Approximate values: calculated results with some random noise added.

Within the approximate r²SCAN+rVV10 with HSE06 band edges approximation, the conduction band lineup (SrFI measured from PtS2) for a SrFI/PtS2 van der Waals heterostructure takes the value 2.34 eV.
Approximate r²SCAN+rVV10 with HSE06 band edges conduction band lineup (HfSSe measured from arsenene) for a HfSSe/arsenene van der Waals heterostructure: -1.47 eV.
The approximate r²SCAN+rVV10 with HSE06 band edges conduction band lineup (BiTeCl measured from MoTe2) for BiTeCl on MoTe2 (remark: unreliable, as it has next to no gap) is about -1.85 eV.
For a PdS2/CdI2 van der Waals heterostructure, the conduction band lineup (PdS2 measured from CdI2) expected from approximate r²SCAN+rVV10 with HSE06 band edges is -0.56 eV.
According to approximate r²SCAN+rVV10 with HSE06 band edges, the conduction band lineup (PtTeSe measured from ZrSSe) for a PtTeSe/ZrSSe van der Waals heterostructure equals about 0.6 eV.
The approximate r²SCAN+rVV10 with HSE06 band edges data give the conduction band lineup (Bi2Te2S measured from PdS2) for a Bi2Te2S/PdS2 van der Waals heterostructure as -1.13 eV.
Within the approximate r²SCAN+rVV10 with HSE06 band edges approximation, the conduction band lineup (PtSTe measured from WSi2N4) for a PtSTe/WSi2N4 van der Waals heterostructure takes the value -0.40 eV.
Method: approximate r²SCAN+rVV10 with HSE06 band edges; property: conduction band lineup (PtTeS measured from WSeTe); structure: a PtTeS/WSeTe van der Waals heterostructure (remark: unreliable, as it has next to no gap); value: -1.6 eV.
For a phosphorene/PtSeTe van der Waals heterostructure, the conduction band lineup (phosphorene measured from PtSeTe) at the approximate r²SCAN+rVV10 with HSE06 band edges level of theory is -0.11 eV.
For a PbO/In2Se3-tet van der Waals heterostructure, we find the approximate r²SCAN+rVV10 with HSE06 band edges conduction band lineup (PbO measured from In2Se3-tet) to be about 1.58 eV.
We consider an In2Se3-tet/PtSSe van der Waals heterostructure, for which the approximate r²SCAN+rVV10 with HSE06 band edges conduction band lineup (In2Se3-tet measured from PtSSe) is about 0.01 eV.
Estimated conduction band lineup (ZrNI measured from MoSe2) for ZrNI on MoSe2 (approximate r²SCAN+rVV10 with HSE06 band edges): -0.57 eV.
Approximate r²SCAN+rVV10 with HSE06 band edges conduction band lineup (WTe2 measured from PtTe2) for a WTe2/PtTe2 van der Waals heterostructure: about 0.39 eV.
The predicted conduction band lineup (WSeTe measured from MgAl2Se4) for a WSeTe/MgAl2Se4 van der Waals heterostructure, using approximate r²SCAN+rVV10 with HSE06 band edges, is 0.22 eV.
With the approximate r²SCAN+rVV10 with HSE06 band edges functional, the conduction band lineup (ZrSe2 measured from Mo0.5W0.5Te2) for a ZrSe2/Mo0.5W0.5Te2 van der Waals heterostructure (remark: unreliable, as it has next to no gap) works out to -0.81 eV.
System: a Mo0.25W0.75S2/WS2 van der Waals heterostructure; functional: approximate r²SCAN+rVV10 with HSE06 band edges; conduction band lineup (Mo0.25W0.75S2 measured from WS2): about -0.32 eV.
Method: approximate r²SCAN+rVV10 with HSE06 band edges; property: conduction band lineup (MoS2 measured from MoTe2); structure: a MoS2/MoTe2 van der Waals heterostructure; value: about -0.57 eV.
The predicted conduction band lineup (SnSe measured from MoS2) for a SnSe/MoS2 van der Waals heterostructure, using approximate r²SCAN+rVV10 with HSE06 band edges, is about 0.6 eV.
